# A fitted model's guesses

PaMnGe in C2/m was studied in ML-r²SCAN, where its intrinsic resistivity at 300 K equals 117 μΩ-cm. Cs2NaAs3O9 in P-1 was studied in ML-HSE06, where its predicted E_gap equals 5.35 eV. VIr3 on AlGaAs2(110) was studied in ML-r²SCAN, where its interface energy E_int equals 1.06 J m⁻². Within ML-r²SCAN, a-Hf0.68Si0.32O0.8N0.8 (remark: a learned potential made the glass) is found to have a total dielectric constant (electronic + ionic) of 18.1.